{"formula": "C6H6Ag4O", "sg": "P-1, triclinic", "xc": "ML-r²SCAN+rVV10", "electron effective mass [m0]": 1.0}
{"formula": "C14H8CuN8", "sg": "Cc, monoclinic", "xc": "ML-r²SCAN+rVV10", "electron effective mass [m0]": 23}
{"formula": "Ga3BC3", "sg": "P63/mmc, hexagonal", "xc": "ML-r2SCAN", "electron effective mass [m0]": 0.3}
{"formula": "rubidium chromium neptunium sulfide Rb2Cr2NpS6", "sg": "C2/m, monoclinic", "xc": "ML-r2SCAN", "electron effective mass [m0]": 1.6}
{"formula": "Na2AgAs", "sg": "Pnma", "xc": "ML-r²SCAN+rVV10", "electron effective mass [m0]": 0.3}
{"formula": "Sb3AsTe6", "sg": "Cm, monoclinic", "xc": "ML-r2SCAN", "electron effective mass [m0]": 0.18}
{"formula": "Rb2NaOs2F12", "sg": "P-3m1", "xc": "ML-r2SCAN", "electron effective mass [m0]": 37}
{"formula": "AgSnO5P", "sg": "C2/c, monoclinic", "xc": "ML-r2SCAN", "electron effective mass [m0]": 0.4}
{"formula": "NH4Cd2ClF4", "sg": "Pnma, orthorhombic", "xc": "ML-r²SCAN+rVV10", "electron effective mass [m0]": 0.5}
{"formula": "nickel yttrium oxide Ni3Y4O9", "sg": "R32, rhombohedral", "xc": "ML-r2SCAN", "electron effective mass [m0]": 5}
{"formula": "Y4LaAcH2Se2O8", "sg": "P-1, triclinic", "xc": "ML-r²SCAN+rVV10", "electron effective mass [m0]": 1.3}
{"formula": "KZnSb", "sg": "P63/mmc", "xc": "ML-r²SCAN+rVV10", "electron effective mass [m0]": 0.15}